Rough figures, taken from calculations and perturbed at random

2H-MoS2, nearest-neighbour pair of a vacancy left by a missing S atom and a single Se atom replacing S
functional: approximate HSE06
remark: Se_S–v_S(-1) has its parts in two layers; at or just beyond a band edge in HSE06
location of ε(-1/-2) above the valence band edge: 1.55 eV

monoclinic ZrO2, nearest-neighbor pair of a H atom at an interstitial site and Ta at a Zr site
functional: approximate HSE06
position of the +2/0 level above the VBM: 3.23 eV

CaF2 (space group Fm-3m), interstitial F atom and a single F interstitial on neighbouring sites
functional: approximate HSE06
transition level above valence band (+1/0): 0.47 eV

monoclinic HfO2, interstitial N with interstitial N as its nearest neighbour
functional: approximate HSE06
remark: the host may rearrange around N_i–N_i(-4); N_i–N_i(-4) may not be converged
(-2/-4) level measured from the valence band maximum: 4.71 eV

β-Si3N4, B on Si's site next to C on Si's site
functional: approximate HSE06
transition level above valence band (-1/-2): 4.41 eV

α-GaN, nearest-neighbour configuration of substitutional Mg on the Ga site and the P-on-N substitution
functional: approximate HSE06
remark: Mg_Ga–P_N can rearrange into a lower defect
transition level for 0/-1 relative to the VBM: 0.95 eV

Hf0.5Zr0.5O2 in hafnia's polar orthorhombic form, with Hf and Zr in alternate (001) planes, Ti_Hf substitutional defect in the first coordination shell of Al at a site normally held by Zr
functional: approximate HSE06
remark: the host may rearrange around Al_Zr–Ti_Hf(+1)
thermodynamic +1/0 level above the valence band: 0.34 eV

wurtzite AlN (space group P63mc), Mg_Al substitutional defect in the first coordination shell of a single H interstitial
functional: approximate HSE06
0/-2 level, VBM-referenced: 4.01 eV

zinc-blende SiGe, B-on-Ge substitution adjacent to the Ge vacancy, an ordered alloy
functional: approximate HSE06
remark: B_Ge–v_Ge(-1) can rearrange into a lower defect; B_Ge–v_Ge(-2) can rearrange into a lower defect
-1/-2 thermodynamic level (from VBM): 0.94 eV

hafnon, HfSiO4, nearest-neighbor pair of a H_i interstitial and a nitrogen atom occupying an oxygen site
functional: approximate HSE06
remark: N_O–H_i(-2) is lower with its parts further apart
position of the 0/-2 level above the VBM: 6.19 eV

tetragonal SnO, complex of nitrogen replacing an oxygen atom and a vacancy on the oxygen site
functional: approximate HSE06
thermodynamic charge transition level (+1/-1) from the valence band: 0.11 eV

low quartz (SiO2), vacancy on the O sublattice directly beside the C_O substitutional defect
functional: approximate HSE06
remark: C_O–v_O(+1) has rearranged away from the named sites; C_O–v_O(0) has rearranged away from the named sites
+1/0 thermodynamic level (from VBM): 3.65 eV

zinc-blende ZnSe, N_Se-V_Zn pair
functional: approximate HSE06
remark: N_Se–v_Zn can rearrange into a lower defect
(-2/-3) level measured from the valence band maximum: 1.84 eV